Properties predicted by machine learning (not simulated directly)

ML-r2SCANh run on Mg3InBi5Se6S6 (I-42m) finished: estimated energy band gap = 1.8 eV
ML-HSE06 + SOC run on Hg0.5Zn0.5S/ZnSe0.9375Te0.0625 (substrate: GaAs(001)) (remark: this method failed a lab check) finished: conduction band offset of ZnSe0.9375Te0.0625 with respect to Hg0.5Zn0.5S = 1.0 eV
ML-r2SCAN+rVV10 run on I4/m Ba2CaWO6(001) on P63/mmc MoTe2(0001), fit 2 (remark: this method failed a lab check) finished: ideal work of separation (W_sep) = 0.4 J/m2
ML-r2SCAN run on SmAgUO5 (Pbca) finished: conduction-band effective mass = 25 m0